compound  space group  functional  K/μ
orthorhombic Ba3O2Cl  Cccm, orthorhombic  ML-r²SCAN  2.22
YSc7  I4/mmm  ML-r²SCAN  1.73
monoclinic Yb4Zn2AgBi11  C2/m, monoclinic  ML-r2SCAN+rVV10  2.89
PdAg2Zn2  R-3m  ML-r²SCAN  3.57
Nb2W5Mn5  C2/m  ML-r²SCAN  2.03
Ca5Zn3  P4/mmm  ML-r²SCAN  1.49
tetragonal NbRhMg2  P4/mmm, tetragonal  ML-r²SCAN  2.15
Pr2In3Si2  C2/m  ML-r²SCAN  1.57
orthorhombic Y4Pt3Ni  Pmm2, orthorhombic  ML-r²SCAN  3.35
monoclinic Mg2In2Ga3  C2/m, monoclinic  ML-r²SCAN  4.66
hexagonal ScPt6Sn6  P6/mmm, hexagonal  ML-r²SCAN  3.13
orthorhombic Sc24AlFe7Ge24  Pnma, orthorhombic  ML-r²SCAN  1.48